| compound | space group | functional | maximum ρλ over the transport axes [×10⁻¹⁶ Ω m²] |
|---|---|---|---|
| monoclinic Ge4 Si2 Sr5 Zn8 | C2/m | ML-r²SCAN | 109 |
| Na2PtIn6 | P-3m1 | ML-r²SCAN | 18.7 |
| tetragonal Pt3 Sc1 Tb2 | P4/mmm | ML-r²SCAN | 10.4 |
| rhombohedral Ge7 K2 Mn11 Ti6 | R3m | ML-r²SCAN | 150 |
| rhombohedral Sn6 Zn1 | R3̄m | ML-r²SCAN | 29.3 |
| Zr3Rh2CuGa2Al | Amm2 | ML-r²SCAN | 134 |
| monoclinic Pd5 Pt1 | C2/m | ML-r²SCAN | 7.7 |
| tetragonal Au4 Pd3 Pt5 | P4/mmm | ML-r²SCAN | 11.2 |
| tetragonal Cu2 Ni1 Sc1 | I4/mmm | ML-r²SCAN | 14.4 |
| Cu3MoTe2S2 | Cmm2 | ML-r²SCAN | 126 |
| Au2Sn3 | Imm2 | ML-r²SCAN | 16.8 |
| MnY2Rh | Cmcm | ML-r²SCAN | 44.4 |
| orthorhombic Hf3 Pt1 | Cmmm | ML-r²SCAN | 18.7 |
| tetragonal F12 Hg4 Ni1 | I4/mmm | ML-r²SCAN | 145 |
| tetragonal Mg1 O2 Zr3 | P4/mmm | ML-r²SCAN | 26.5 |
| orthorhombic Ge5 Ir3 Nd2 | Ibam | ML-r²SCAN | 36.7 |
| hexagonal Rh3 Sc1 | P6₃/mmc | ML-r²SCAN | 11.4 |
| monoclinic La2 Mg1 V1 | Cm | ML-r²SCAN | 43.0 |
| hexagonal Au2 Cu3 Hf3 Pt1 | P6̄2m | ML-r²SCAN | 32.1 |
| orthorhombic Ga2 Si1 Sr1 Zr1 | Imm2 | ML-r²SCAN | 39.6 |
| rhombohedral Mo4 Sc3 Zr1 | R3̄m | ML-r²SCAN | 11.8 |
| Sc4MgSnO | Cmcm | ML-r²SCAN | 45.1 |
| monoclinic As1 Ni8 V2 | C2/m | ML-r²SCAN | 24.6 |
| V9P3N2O2 | Cm | ML-r²SCAN | 39.8 |
| SrSb5 | Cmmm | ML-r2SCAN+rVV10 | 23.6 |
| tetragonal Au4 In1 Sc3 | P4/mmm | ML-r²SCAN | 14.8 |
| hexagonal As3 Ge3 Ir10 | P6̄2m | ML-r²SCAN | 31.1 |
| tetragonal Am4 As4 Cu8 O12 Rh3 | P4̄m2 | ML-r²SCAN | 198 |
| Ba3In2GaSi | Imm2 | ML-r²SCAN | 250 |
| Ti2RuIn2 | I4/mmm | ML-r²SCAN | 37.5 |
| Zr2Pd4AlSi | Amm2 | ML-r²SCAN | 48.0 |
| monoclinic Ba2 Cu1 Pt1 | P2₁/m | ML-r²SCAN | 30.1 |